Approximate values: calculated results with some random noise added.

The approximate r²SCAN+rVV10 with HSE06 band edges result for the n-type SBH of the cubic LaNi₂(110)/cubic HfO₂(110) interface (remark: this method failed a lab check: a barrier's change between two metals on one substrate) is about 1.48 eV.
The approximate r²SCAN+rVV10 with HSE06 band edges result for the n-type SBH of the hexagonal WN(101̄0)/orthorhombic AlInN₂(010) [wurtzite (10-10)] interface (remark: this method failed a lab check: a barrier's change between two metals on one substrate) is -0.06 eV.
The entry for Tl on CdS(0001) (remark: this method failed a lab check: a barrier's change between two contacts on one III–V crystal; this method failed a lab check: a barrier's change between two nitrides or other such compounds on Si or Ge) records the approximate r²SCAN with HSE06 band edges n-type SBH as about -0.43 eV.
For the Ti₃Cu₄–ZnSe(001) interface (remark: this method failed its lab check), we find the approximate r²SCAN with HSE06 band edges n-type SBH to be 1.4 eV.
This section concerns the PtSi–ZnSe(001) interface (remark: this method failed a lab check: a barrier's change between two contacts on one III–V crystal; this method failed a lab check: a barrier's change between two nitrides or other such compounds on Si or Ge), whose n-type SBH in approximate r²SCAN with HSE06 band edges is about 1.30 eV.
The approximate r²SCAN+rVV10 with HSE06 band edges number for the n-type SBH of K(110) on YF3(111) (β-YF3 structure) is about 2.4 eV.
Going by approximate r²SCAN+rVV10 with HSE06 band edges, the n-type SBH for Pm-3m TaIr3(111) on R3m MoS2(0001) (remark: this method failed a lab check: a barrier's change between two metals on one substrate) should be about 0.05 eV.
Within the approximate r²SCAN with hybrid band edges approximation, the electron injection barrier for the amorphous Y₂Zr₂O₇/Ge heterojunction (remark: a learned potential made the glass; this method failed its lab check) takes the value about 1.90 eV.
The approximate r²SCAN with HSE06 band edges prediction for the n-type SBH of TiAl on N-terminated diamond(110) (remark: this method failed its lab check) is 2.9 eV.
With exchange and correlation described by approximate r²SCAN with HSE06 band edges, the n-type SBH for Zr5Ge3 on InGaAs2(001) (remark: this method failed its lab check) is 0.30 eV.
Our approximate r²SCAN+rVV10 with HSE06 band edges estimate of the n-type SBH for CuZn(110) on ZrO2(111) (baddeleyite structure) is 1.3 eV.
This section concerns Im-3m Na(100) on R-3m CuGaO2(01-12) (remark: this method failed a lab check: a barrier's change between two metals on one substrate), whose n-type SBH in approximate r²SCAN+rVV10 with HSE06 band edges is about -0.2 eV.
With exchange and correlation described by approximate r²SCAN+rVV10 with HSE06 band edges, the n-type SBH for monolayer MoSSe (Se side down) on TiSe2 (remark: this method failed a lab check: a barrier's change between two contacts, against spectra) is 1.92 eV.
For the In–In₂AsP(001) interface (remark: this method failed a lab check: a barrier's change between two contacts on one III–V crystal; this method failed a lab check: a barrier's change between two nitrides or other such compounds on Si or Ge), the approximate r²SCAN with HSE06 band edges n-type SBH is about 0.27 eV.
